Estimated by a model fitted to DFT

When C on O's site next to Re on Hf's site in monoclinic HfO2 is calculated with estimated HSE06, the stabilization energy of the pair in C_O(+2) + Re_Hf(+1) → C_O–Re_Hf(+3) is 1.13 eV.